# Properties predicted by machine learning for known or invented materials (not first-principles results)

Formula & Functional & Remark & Result \\
\hline
amorphous As68La32 oxide & ML-HSE06 hybrid DFT & a learned potential made the glass & estimated E$_{g}$ (with band tails) 4.80 eV \\
amorphous Y44Ge41Al15 oxide & ML-HSE06 hybrid DFT & a learned potential made the glass & estimated E$_{g}$ (with band tails) 4.97 eV \\
Ge$_{20.3}$Ta$_{12.5}$O$_{57.8}$N$_{9.4}$ glass & ML-r2SCAN meta-GGA & a learned potential made the glass & estimated E$_{g}$ (with band tails) 3.00 eV \\
Ge-Te-Sb-Se glass (41 at.% Te, 13 at.% Sb and 3 at.% Se, balance Ge) & ML-HSE06 hybrid DFT & a learned potential made the glass & estimated electronic gap not counting tail states 1.23 eV \\